## CuHfO₃ (space group No. 160), Mn dopant on a Hf site
ML-r2SCAN with HSE06 band edges results
remark: further charges may be stable
transition level below conduction band (0/-1): 2.04 eV

## In₈As₇P (space group No. 216), vanadium dopant on an In site
ML-hybrid DFT (HSE06) results
remark: further charges may be stable
transition level below conduction band (0/-1): 0.01 eV

## RhAs₂ (rhodium diarsenide) (space group No. 14), O dopant on an As site
ML-DD-RSH-CAM results
remark: further charges may be stable
transition level below conduction band (0/-1): 0.18 eV

## Ba₄Te₃Se (space group No. 47), missing Te atom
ML-hybrid DFT (HSE06) results
remark: further charges may be stable
transition level below conduction band (0/-1): 0.01 eV

## MgSnAs₂ (space group No. 122), Sn antisite on the As site
ML-DD-RSH-CAM results
remark: further charges may be stable
transition level below conduction band (0/-1): 0.49 eV

## BaCa(TiO₃)₂ (space group No. 150), interstitial O
ML-hybrid DFT (HSE06) results
remark: further charges may be stable
transition level below conduction band (0/-1): 1.77 eV

## SrMgGe (space group No. 62), Y dopant on a Sr site
ML-hybrid DFT (HSE06) results
remark: further charges may be stable
transition level below conduction band (0/-1): 0.01 eV

## CaHf₂O₅ (space group No. 63), Hf antisite on the Ca site
ML-r2SCAN with HSE06 band edges results
remark: further charges may be stable
transition level below conduction band (0/-1): 0.50 eV

## Cu₂WO₄ (space group No. 2), F dopant on an O site
ML-r2SCAN with HSE06 band edges results
remark: further charges may be stable
transition level below conduction band (0/-1): 0.35 eV

## AsF5 (space group Cm), Se on F's site
ML-hybrid DFT (HSE06) results
remark: further charges may be stable
transition level below conduction band (0/-1): 2.05 eV

## ScAlN2 (space group Pmc21), N on Al's site
ML-hybrid DFT (HSE06) results
remark: further charges may be stable
transition level below conduction band (0/-1): 1.77 eV

## AgGaCl₄ (silver tetrachlorogallate) (space group No. 112), interstitial H
ML-hybrid DFT (HSE06) results
remark: further charges may be stable
transition level below conduction band (0/-1): 1.91 eV

## LiNbO₃ (lithium metaniobate) (space group No. 148), interstitial H
ML-DD-RSH-CAM results
remark: further charges may be stable
transition level below conduction band (0/-1): 1.40 eV

## PtGe₃Ga₂ (space group No. 1), missing Pt atom
ML-hybrid DFT (HSE06) results
remark: further charges may be stable
transition level below conduction band (0/-1): 0.29 eV

## CuMg₂AlS₄ (space group No. 121), Ni dopant on a Mg site
ML-DD-RSH-CAM results
remark: further charges may be stable
transition level below conduction band (0/-1): 1.49 eV

## ScAl3C3 (space group P63/mmc), B on C's site
ML-r2SCAN with HSE06 band edges results
remark: further charges may be stable
transition level below conduction band (0/-1): 0.73 eV

## Ca₄Ta₂O₉ (space group No. 14), missing Ta atom
ML-hybrid DFT (HSE06) results
remark: further charges may be stable
transition level below conduction band (0/-1): 3.85 eV

## RbNa₂BO₃ (space group No. 59), N dopant on an O site
ML-DD-RSH-CAM results
remark: further charges may be stable
transition level below conduction band (0/-1): 2.07 eV

## Ba₂ZrTiO₆ (space group No. 99), Ti antisite on the Zr site
ML-r2SCAN with HSE06 band edges results
remark: further charges may be stable
transition level below conduction band (0/-1): 0.36 eV

## Al12In3GaN16 (space group P212121), N vacancy
ML-r2SCAN with HSE06 band edges results
remark: further charges may be stable
transition level below conduction band (0/-1): 0.13 eV

## Ta₂O₅ (tantalum(V) oxide) (space group No. 8), Zn dopant on a Ta site
ML-r2SCAN with HSE06 band edges results
remark: further charges may be stable
transition level below conduction band (0/-1): 3.51 eV

## Cu₂CdGeTeSe₃ (space group No. 8), Li dopant on a Cd site
ML-r2SCAN+rVV10 with HSE06 band edges results
remark: further charges may be stable
transition level below conduction band (0/-1): 0.74 eV

## RbMgAsO₄ (space group No. 33), N dopant on an O site
ML-hybrid DFT (HSE06) results
remark: further charges may be stable
transition level below conduction band (0/-1): 2.49 eV

## LaCuOSe (space group P4/nmm), N on Se's site
ML-hybrid DFT (HSE06) results
remark: further charges may be stable
transition level below conduction band (0/-1): 1.94 eV